Approximate values from a learned model for materials that may not exist (not calculations).

Formula; Space group; Functional; G [GPa]
Rb4P2Se9; C2/c; ML-r2SCAN; 6.2